A fitted model's guesses (not simulated directly).

Q: What does ML-r2SCAN give for LaIrGe [Pnma]?
A: The longitudinal wave speed c_L is 3.9 km/s.

Q: What does ML-r2SCAN+rVV10 give for Ag6TaNbSe8 [P-4m2]?
A: The longitudinal wave speed c_L is 2.6 km/s.

Q: What does ML-r2SCAN give for Ag4P2S7 [C2/c]?
A: The longitudinal wave speed c_L is 3.6 km/s.

Q: What does ML-r2SCAN give for BaO2Zn6 [P6/mmm]?
A: The longitudinal wave speed c_L is 4.2 km/s.

Task: estimate the ML-r2SCAN result for PaZr3Re6Os2 [P3m1].
Answer: longitudinal wave speed c_L 4.7 km/s

Task: estimate the ML-r2SCAN result for La4GaCu2PPd6 [Imm2].
Answer: longitudinal wave speed c_L 4.0 km/s

Task: estimate the ML-r2SCAN result for Co2Ag2BiSb [P4mm].
Answer: longitudinal wave speed c_L 3.5 km/s

Task: estimate the ML-r2SCAN result for Fe10Co5S9 [Cmmm].
Answer: longitudinal wave speed c_L 4.8 km/s